About these data: all values are estimated by a machine-learned model of the named method and are neither calculated nor measured. Some random noise has been added.

With the ML-r2SCAN functional, the interface segregation energy (lowest-energy interface site minus semiconductor bulk site) for an interface between Pb and Si(001) containing an interstitial Sc atom (remark: an idealized interface) works out to -2.17 eV.
The table lists the ML-r2SCAN best-site segregation energy (interface minus semiconductor interior) for a single P atom replacing Si at the interface of EuSi2 on Si(001) (remark: an idealized interface) as -1.9 eV.
The dopant segregation energy (best interface site relative to the semiconductor interior, negative if the interface is preferred) for the Nb3Rh/Si(110) heterointerface hosting the Au interstitial (remark: an idealized interface), according to ML-r2SCAN, is -2.5 eV.
For interstitial N at the amorphous Y2O3/Si(001) interface (remark: an idealized interface; a learned potential made the glass), the segregation energy expected from ML-r2SCAN is -2.2 eV.
For a substitutional Bi atom at the boundary between Si(001) and a film of TaAl3 (remark: an idealized interface), the bulk-to-interface transfer energy (dopant energy at the best interface site minus that in the semiconductor) expected from ML-r2SCAN is about -0.3 eV.
For reference, the ML-r2SCAN segregation energy per atom (most stable interface position minus a position inside the semiconductor) for a substitutional N atom in the interfacial region of Ag/SiGe(001) (remark: an idealized interface) is -1.4 eV.
For the energy of segregation (dopant at the optimal interface site minus dopant in the semiconductor) for B at a site normally held by Si at the boundary between Si(001) and a film of amorphous La0.8Si0.2O1.6 (remark: an idealized interface; a learned potential made the glass), the ML-r2SCAN value is about -0.7 eV.
The ML-r2SCAN prediction for the segregation energy (final minus initial energy as the dopant leaves the semiconductor interior for the best interface site) of Sb substituting for Si at the interface of Si(110) with an overlayer of PdSn4 (relaxed from COD 1536196) (remark: an idealized interface) is about -1.2 eV.
As for TaNi2 (relaxed from COD 1522278) on Si(111) with a single Te atom replacing Si at the interface (remark: an idealized interface), the segregation energy per dopant atom with ML-r2SCAN comes out at -1.64 eV.
Our ML-r2SCAN estimate of the segregation energy (final minus initial energy as the dopant leaves the semiconductor interior for the best interface site) for a single Ti interstitial in the interfacial region of Pd/Si(111) (remark: an idealized interface) is -1.55 eV.
When an interstitial Co atom placed at the Al-on-Si(110) interface (remark: an idealized interface) is treated with ML-r2SCAN, the segregation energy (energy change on moving the dopant from inside the semiconductor to its most stable interface site) is about -2.27 eV.
ML-r2SCAN predicts the energy of segregation (dopant at the optimal interface site minus dopant in the semiconductor) for the Mg_Si substitutional defect at the interface of TaC on Si(110) (remark: an idealized interface) to be -3.1 eV.
Note on a substitutional Se atom at the plane of contact between V3Ge and Si(110) (remark: an idealized interface): interfacial dopant segregation energy with ML-r2SCAN is -2.23 eV.
System: an extra O atom between lattice sites at the Ge(111) face beneath a layer of Lu3Si5 (AlB2 type with ordered vacancies) (remark: an idealized interface); functional: ML-r2SCAN; segregation energy per dopant atom: about -3.3 eV.
ML-r2SCAN best-site segregation energy for P on the Si sublattice at the plane of contact between Lu and Si(111) (remark: an idealized interface): -1.2 eV.
For Bi on a host lattice site located at the Si(001)/Mo boundary (remark: an idealized interface), the segregation energy (final minus initial energy as the dopant leaves the semiconductor interior for the best interface site) at the ML-r2SCAN level of theory is about -0.68 eV.
What does ML-r2SCAN give for the interfacial segregation energy of an interface between Sc5Si3 and Si(111) containing interstitial Ni (remark: an idealized interface)? about -1.9 eV.
This section concerns an interstitial Mn atom at the junction of ScSi and SiGe(001) (remark: an idealized interface), whose best-site segregation energy in ML-r2SCAN is -2.6 eV.
